Estimated by a model fitted to DFT

CoB (210) [Pnma] with a NiSb (101̄1) [P6₃/mmc] overlayer by ML-r²SCAN+rVV10 => work of separation 2.89 J/m²